{"formula": "BaCuGa", "sg": "C2/m, #12", "case": "(001) surface", "xc": "ML-r²SCAN", "workfunction [eV]": 2.04}